1. GeAsS glass (atomic ratio Ge:As:S = 19:32:49): an ML model of a learned potential dens. 3.13 g/cm^3
2. Sc₁₇.₆Si₁₇.₂Y₁.₈O₆₃.₄ glass: an ML model of a learned potential dens. 3.12 g/cm^3
3. amorphous Al55As37Ta8 oxide: an ML model of a learned potential dens. 3.69 g/cm^3
4. amorphous As37Sr36Nb27 oxynitride with 35% N: an ML model of a learned potential dens. 4.59 g/cm^3
5. amorphous Si84La11Sr5 oxide: an ML model of a learned potential dens. 2.76 g/cm^3
6. amorphous Si83Sr13Y4 oxide: an ML model of a learned potential dens. 2.62 g/cm^3
7. Ge₂₀Al₁₂.₅Sr₆.₇O₅₁.₇N₉.₁ glass: an ML model of a learned potential dens. 3.69 g/cm^3
8. amorphous Si88Sr6Mg6 oxide: an ML model of a learned potential dens. 2.36 g/cm^3